Within an ML model of the study of a defect (r2SCAN, against HSE06's band edges), Si on the Al site (SiAl) in La4Al3SbN6 (No. 70) (remark: further charges may be stable) is found to have a formation energy of the defect with the Fermi level at mid-gap, under growth conditions that favour it of 0.17 eV.

Within ML-r2SCAN+rVV10 with HSE06 band edges, Mg on the Ga site (MgGa) in Ga7AlSb8 (No. 216) (in the growth that favours it most) (remark: further charges may be stable) is found to have a ΔH_f (E_F = E_VBM + E_g/2) of 0.33 eV.

Within ML-r2SCAN with HSE06 band edges, a K-on-Cd antisite (KCd) in K2CdPt2O6 (No. 12) (in the growth that favours it most) (remark: further charges may be stable) is found to have a ΔH_f (E_F = E_VBM + E_g/2) of 0.78 eV.

N on the Se site (NSe) in AgCuHgSiSe4 (No. 82) (in the growth that favours it most) was studied in ML-r2SCAN with HSE06 band edges (remark: further charges may be stable), where its ΔH_f (E_F = E_VBM + E_g/2) equals 3.18 eV.